## InMgCaSiAs (P3m1, no. 156), Ge on the As site
ML-HSE06 results
remark: further charges may be stable
ε(0/-1) − Ev: 0.00 eV

## YIn3 on a H-terminated diamond(111) substrate
ML-r²SCAN results
γ_int: -0.30 J/m^2

## amorphous Sb32Ge24Se44
ML-r²SCAN results
remark: a learned potential made the glass
static relative permittivity εr: 25.1

## HgZnAl4Te8 (Pmn2_1, no. 31)
ML-HSE06 results
predicted band gap Eg: 1.78 eV